Surrogate-model predictions

| Crystal | Method | Remark | Interfacial work of separation [J/m²] |
|---|---|---|---|
| hexagonal Cd(0001) grown on hexagonal BeO(10-10) | ML-r²SCAN+rVV10 | this method failed a lab check: work of separation | 0.49 |